A fitted model's guesses for materials that may not exist (not first-principles results).

orthorhombic ordered Sr0.5Ca0.5Co3S2O2 (Pmmn)
functional: ML-r²SCAN+U
predicted band gap: 1.16 eV

tetragonal Ga4SnSb2Te (I-42m), Br interstitial
functional: an ML model of the study of a defect (r²SCAN+rVV10, against HSE06's band edges)
remark: further charges may be stable
E_f(defect) at E_F = (E_V + E_C)/2 for the most favorable chemical potentials: 2.57 eV